{"compound": "CuZn(110) on MgF2(110) (rutile structure)", "method": "ML-r2SCAN+rVV10 with HSE06 band edges", "electron barrier [eV]": 2.89}
{"compound": "rhenium(0001) on sodium chloride (001) (rock salt type)", "method": "ML-r2SCAN+rVV10 with HSE06 band edges", "electron barrier [eV]": 2.85}
{"compound": "Li(110) on SnO2(110) (rutile structure)", "method": "ML-r2SCAN+rVV10 with HSE06 band edges", "electron barrier [eV]": -0.63}
{"compound": "molybdenum(110) on lanthanum indate (001) (orthorhombic perovskite type)", "method": "ML-r2SCAN+rVV10 with HSE06 band edges", "electron barrier [eV]": 0.83}
{"compound": "Sn(100) on WO3(010) (monoclinic tungsten trioxide structure)", "method": "ML-r2SCAN+rVV10 with HSE06 band edges", "electron barrier [eV]": 0.01}
{"compound": "Ir(001) on SrHfO3(001) (orthorhombic perovskite structure)", "method": "ML-r2SCAN+rVV10 with HSE06 band edges", "electron barrier [eV]": 2.54}
{"compound": "indium(101) on Ca-terminated calcium titanate (010) (orthorhombic perovskite type)", "method": "ML-r2SCAN+rVV10 with HSE06 band edges", "electron barrier [eV]": 0.70}
{"compound": "palladium(001) on potassium magnesium fluoride (110) (cubic perovskite type)", "method": "ML-r2SCAN+rVV10 with HSE06 band edges", "electron barrier [eV]": 4.01}
{"compound": "bismuth(0001) on Hf-terminated strontium hafnate (101) (orthorhombic perovskite type)", "method": "ML-r2SCAN+rVV10 with HSE06 band edges", "electron barrier [eV]": 3.20}
{"compound": "platinum(001) on boron oxide (01−11) (trigonal boria type)", "method": "ML-r2SCAN+rVV10 with HSE06 band edges", "electron barrier [eV]": 4.12}
{"compound": "antimony(0001) on lithium niobate (11−20) (lithium niobate type)", "method": "ML-r2SCAN+rVV10 with HSE06 band edges", "electron barrier [eV]": 1.10}
{"compound": "titanium(0001) on lanthanum gallate (100) (orthorhombic perovskite type)", "method": "ML-r2SCAN+rVV10 with HSE06 band edges", "electron barrier [eV]": 1.28}
{"compound": "gold(001) on tin monoxide (001) (litharge type)", "method": "ML-r2SCAN+rVV10 with HSE06 band edges", "electron barrier [eV]": -0.26}
{"compound": "Au(111) on SnO2(101) (rutile structure)", "method": "ML-r2SCAN+rVV10 with HSE06 band edges", "electron barrier [eV]": 0.12}
{"compound": "copper(001) on lanthanum phosphate (001) (monazite type)", "method": "ML-r2SCAN+rVV10 with HSE06 band edges", "electron barrier [eV]": 3.05}
{"compound": "gallium(010) on calcium fluoride (110) (fluorite type)", "method": "ML-r2SCAN+rVV10 with HSE06 band edges", "electron barrier [eV]": 4.18}
{"compound": "CuZn(110) on magnesium tungstate (010) (wolframite type)", "method": "ML-r2SCAN+rVV10 with HSE06 band edges", "electron barrier [eV]": 0.96}
{"compound": "tantalum(110) on Ti-terminated lead titanate (100) (tetragonal perovskite type)", "method": "ML-r2SCAN+rVV10 with HSE06 band edges", "electron barrier [eV]": 0.29}
{"compound": "Ba(110) on YF3(010) (β-YF3 structure)", "method": "ML-r2SCAN+rVV10 with HSE06 band edges", "electron barrier [eV]": 1.95}
{"compound": "palladium(001) on magnesium titanate (0001) (ilmenite type)", "method": "ML-r2SCAN+rVV10 with HSE06 band edges", "electron barrier [eV]": 2.52}
{"compound": "rhenium(0001) on YLF(101) (scheelite type)", "method": "ML-r2SCAN+rVV10 with HSE06 band edges", "electron barrier [eV]": 4.19}
{"compound": "titanium aluminide (101) on sodium oxide (110) (antifluorite type)", "method": "ML-r2SCAN+rVV10 with HSE06 band edges", "electron barrier [eV]": 0.00}
{"compound": "zinc(0001) on calcium tungstate (112) (scheelite type)", "method": "ML-r2SCAN+rVV10 with HSE06 band edges", "electron barrier [eV]": 1.18}
{"compound": "cobalt(0001) on lithium oxide (111) (antifluorite type)", "method": "ML-r2SCAN+rVV10 with HSE06 band edges", "electron barrier [eV]": 5.21}
{"compound": "Al(111) on LaAlO3(10−10) (rhombohedral perovskite structure)", "method": "ML-r2SCAN+rVV10 with HSE06 band edges", "electron barrier [eV]": 1.26}
{"compound": "palladium(111) on magnesium silicon nitride (100) (β-NaFeO2 type)", "method": "ML-r2SCAN+rVV10 with HSE06 band edges", "electron barrier [eV]": 3.62}
{"compound": "TiN(001) on LaInO3(100) (orthorhombic perovskite structure)", "method": "ML-r2SCAN+rVV10 with HSE06 band edges", "electron barrier [eV]": 0.78}
{"compound": "beryllium(0001) on tin dioxide (101) (rutile type)", "method": "ML-r2SCAN+rVV10 with HSE06 band edges", "electron barrier [eV]": -0.35}
{"compound": "zirconium(0001) on lithium chloride (110) (rock salt type)", "method": "ML-r2SCAN+rVV10 with HSE06 band edges", "electron barrier [eV]": 2.63}
{"compound": "silver(111) on gallium nitride (11−20) (wurtzite type)", "method": "ML-r2SCAN+rVV10 with HSE06 band edges", "electron barrier [eV]": 1.28}
{"compound": "silver(111) on disilicon dinitride oxide (010) (sinoite type)", "method": "ML-r2SCAN+rVV10 with HSE06 band edges", "electron barrier [eV]": 4.32}